Machine-learning estimates, not calculations

hexagonal Co(0001) on top of Ta₅B₆(010) by surrogate r2SCAN+rVV10 → interface separation energy 5.7 J/m²
Zr(101̄0) on top of Pt₃Ge(211) by surrogate r2SCAN+rVV10 → interface separation energy 5 J/m²
ZrRh₃(111) on top of ScPO₄(110) by surrogate r2SCAN+rVV10 (remark: this method failed a lab check: work of separation) → interface separation energy 1.5 J/m²
Fm-3m Al(100) on Fm-3m Rh(100) by surrogate r2SCAN+rVV10 → interface separation energy 5.7 J/m²